Predictions of a model fitted to DFT (not simulated directly)

Calculations on Ir3Sn2Pd2 [No. 166] with ML-r2SCAN meta-GGA yield an ε_2 at 1 eV excluding the intraband (Drude) term of 41.9. Calculations on Ba3UO6 [No. 65] with ML-r2SCAN + SOC yield a conduction-band spin splitting of 0.0 meV. With ML-r2SCAN meta-GGA, we obtain for Ti2Ta2C3 [No. 12] a 13 component of the elastic stiffness tensor in Voigt notation of 143 GPa. With ML-r2SCAN meta-GGA, we obtain for Ba4La8Al3Ag [No. 123] a DOS at the Fermi level of 0.94 per eV per atom.